{"compound": "NiMoO4", "space_group": "C2/m", "method": "ML-GW (G0W0@r2SCAN)", "predicted E_gap [eV]": 3.61}
{"compound": "Ac3TiS2", "space_group": "C2/c", "system": "(131)-oriented surface", "method": "ML-r²SCAN", "surface energy γ [J/m^2]": 0.68}
{"compound": "WSiP3", "space_group": "P63/mmc", "system": "(10-13) surface", "method": "ML-RPBE", "RPBE Ead(CO) [eV]": -0.61}
{"compound": "La4Ho2ZnIn3Co2O18", "space_group": "P1", "system": "at 300 K", "method": "ML-r2SCAN+U", "kL (no isotope scattering) [W/(m·K)]": 3.13}
{"compound": "CaAl8Sr4", "space_group": "I4/mmm", "system": "(103) surface", "method": "ML-r²SCAN", "vacuum work function [eV]": 2.79}
{"compound": "Zr75P15Hf10 amorphous alloy", "method": "ML-r²SCAN", "remark": "a learned potential made the glass", "mass density (ρ) [g/cm3]": 7.06}
{"compound": "CdP2(100) with a Ge2ON2(110) overlayer", "method": "ML-r2SCAN+rVV10 with HSE06 band edges", "valence-band edge of Ge2ON2 above that of CdP2 [eV]": -1.88}
{"compound": "amorphous Zr67Ba33 oxide", "method": "ML-r2SCAN with HSE06's shift", "remark": "a learned potential made the glass; this method failed a lab check", "predicted Tauc band gap [eV]": 5.23}
{"compound": "WB2/CdS(0001) metal-semiconductor junction", "method": "ML-r2SCAN with HSE06 band edges", "remark": "this method failed a lab check", "ΦBn [eV]": 0.01}
{"compound": "ordered Cs0.5Li0.5ReO4", "space_group": "P-3m1", "method": "ML-r²SCAN", "average electron effective mass [m_e]": 7.2}
{"compound": "Rb2PtS2(011) with a WN(10-12) overlayer", "method": "ML-r2SCAN+rVV10", "remark": "this method failed a lab check", "work of separation [J/m^2]": 1.26}
{"compound": "Mn3NbC4", "space_group": "R-3m", "method": "ML-GGA-PBEsol", "predicted E_gap [eV]": 0.00}
{"compound": "ThRh3(111) on PdS2(001)", "method": "ML-r2SCAN+rVV10 with HSE06 band edges", "remark": "this method failed a lab check", "ΦBn [eV]": 0.30}
{"compound": "monolayer antimonene on NbC(100)", "method": "ML-r2SCAN+rVV10", "unrelaxed separation energy per unit area [J/m^2]": 0.76}
{"compound": "Ti3V2Sn3", "space_group": "P6_3/mcm", "system": "(11-22)-oriented surface", "method": "ML-r²SCAN", "surface energy γ [J/m^2]": 1.45}
{"compound": "a-Bi2O3-TeO2-Ta2O5 (34.3 mol% Bi2O3 and 5.6 mol% Ta2O5, balance TeO2)", "method": "ML-r²SCAN", "remark": "a learned potential made the glass", "DC dielectric constant": 26.2}
{"compound": "ScAgCu4", "space_group": "Pmma", "system": "(001) surface", "method": "ML-RPBE", "DFT-RPBE adsorption energy E_ads of O [eV]": -1.32}
{"compound": "ordered NaGa0.5Al0.5O2", "space_group": "P2/m", "system": "(001)-oriented surface", "method": "ML-r²SCAN", "surface energy γ [J/m^2]": 1.09}
{"compound": "PtSn2 on CdS(000-1)", "method": "ML-r2SCAN with HSE06 band edges", "remark": "this method failed a lab check", "ΦBn [eV]": 0.44}
{"compound": "amorphous Cr82Mg18 oxynitride with 58% N", "method": "ML-r2SCAN with HSE06's shift", "remark": "a learned potential made the glass; this method failed a lab check", "predicted Tauc band gap [eV]": 2.86}
{"compound": "TlAl3As4", "space_group": "P-43m", "system": "As(Tl)", "method": "ML-r2SCAN+rVV10 with HSE06 band edges", "remark": "further charges may be stable", "(+/0) thermodynamic transition level above the valence band edge [eV]": 0.88}
{"compound": "Zr2CS", "space_group": "P6_3/mmc", "method": "ML-r2SCAN+rVV10", "modulus of rigidity (G) [GPa]": 127}
{"compound": "RhPt6Cu", "space_group": "C2/m", "system": "(20-3)-oriented surface", "method": "ML-r²SCAN", "surface energy γ [J/m^2]": 1.81}
{"compound": "Ca7ZrN6", "space_group": "P2", "system": "Zr(i) migration, ion charge: 3, path: the easiest", "method": "ML-r2SCAN on a learned potential's paths", "diffusion energy barrier [eV]": 1.32}
{"compound": "GaPt2Te2", "space_group": "I4/mmm", "system": "(001)-oriented surface", "method": "ML-r²SCAN", "vacuum work function [eV]": 4.42}
{"compound": "La2Ce2NiSb5", "space_group": "P-3", "method": "ML-r2SCAN+rVV10", "predicted E_gap [eV]": 0.00}
{"compound": "Nb47W33Ge20 amorphous alloy", "method": "ML-r2SCAN+rVV10", "remark": "a learned potential made the glass", "Young's modulus of elasticity [GPa]": 162}
{"compound": "ScZr2C2", "space_group": "R-3m", "method": "ML-r2SCAN, quasi-harmonic to first order", "r2SCAN-calculated average linear thermal expansivity at T = 300 K [ppm/°C]": 5.9}
{"compound": "Mg2GaGeSiAs5", "space_group": "C222_1", "system": "(101)-oriented surface", "method": "ML-r2SCAN+rVV10", "E_vac − E_VBM [eV]": 5.24}
{"compound": "FeTi2O5", "space_group": "Cmcm", "method": "ML-r²SCAN", "ε∞": 6.38}
{"compound": "a-Si0.72Hf0.28OxNy (N/(N+O) = 0.38)", "method": "ML-r2SCAN+rVV10", "remark": "a learned potential made the glass", "Young's modulus of elasticity [GPa]": 132}
{"compound": "BaTiO3/Y0.5Bi0.5GaO3 on SrTiO3(001)", "method": "an ML model of a dielectric-dependent hybrid + SOC", "remark": "this method failed a lab check", "valence-band edge of BaTiO3 above that of Y0.5Bi0.5GaO3 [eV]": -0.70}